ML-r2SCAN gives the a-SiO$_2$–Ir$_3$Pd interface (remark: a learned potential made the glass) an unrelaxed work of separation of 0.50 J m-2.
ML-r²SCAN with HSE06 band edges predicts that a Rh$_3$Te$_2$/Si(100) Schottky contact, with Cl segregated at the interface (remark: this method failed a lab check) has an electron injection barrier of 0.62 eV.
ML-r²SCAN+rVV10 with HSE06 band edges predicts that a cubic TaN(100) contact to MgO$_2$H$_2$(0001) (remark: this method failed a lab check) has an electron injection barrier of 2.44 eV.
ML-r2SCAN predicts that KBa$_2$CaHf$_3$TaO$_{12}$ in P1 has a B$_0$ of 160 GPa.
ML-r²SCAN with HSE06 band edges predicts that the Zr$_{\mathrm{Ag}}$ defect in AgInZrS$_4$ in Imma (remark: further charges may be stable) has a transition level ε(0/1-) measured from the VBM of 1.65 eV.
ML-r²SCAN+rVV10 with HSE06 band edges predicts that the AlF$_3$(01$\bar{1}$2)/Cu$_2$CdGeS$_4$(110) interface has a valence-band offset (AlF$_3$ minus Cu$_2$CdGeS$_4$) of -6.85 eV.
ML-r²SCAN+rVV10 predicts that Ba$_2$N$_2$Te in Cmc2$_1$ has a predicted E$_{gap}$ of 0.71 eV.
ML-r²SCAN+rVV10 gives the Fe(110)–MgTiO$_3$(0001) interface (remark: this method failed a lab check) an interface separation energy of 1.16 J m-2.
ML-PBEsol predicts that a Ni$_5$AuBi(001) slab in P4/mmm has a surface energy of 0.72 J m-2.
ML-r2SCAN gives the (010) surface of CdSnN2 in Pmc21 a surface energy of 1.18 J m-2.
ML-r²SCAN with HSE06 band edges gives the N$_{\mathrm{i}}$ defect in PNF$_2$ in R3c (in the growth that favours it most) (remark: further charges may be stable) a defect formation energy with E$_F$ halfway between the VBM and CBM of 4.64 eV.
ML-r²SCAN and r²SCAN+rVV10 predicts that BiSb$_7$Te$_{12}$ in C2/m has a high-frequency dielectric constant ε$_∞$ of 31.7.
ML-r²SCAN+rVV10 with HSE06 band edges gives the V$_{\mathrm{Ga}}$ defect in ordered Ga$_{0.5}$Al$_{0.5}$Sb in R3m (remark: further charges may be stable) a transition level ε(0/1-) measured from the VBM of 0.05 eV.
ML-r²SCAN with HSE06 band edges gives IrGe on N-terminated diamond(111) (remark: this method failed a lab check) an electron injection barrier of 1.01 eV.
ML-r²SCAN+rVV10 with HSE06 band edges gives the Sm$_{\mathrm{Cd}}$ defect in Cd$_3$TeS$_2$ in Fdd2 (in the growth that favours it most) (remark: further charges may be stable) a defect formation energy with E$_F$ halfway between the VBM and CBM of 0.77 eV.
ML-r2SCAN gives Mg$_2$Ag$_5$SbS$_2$O$_{13}$ in P$\bar{3}$m1 a static dielectric constant κ of 10.8.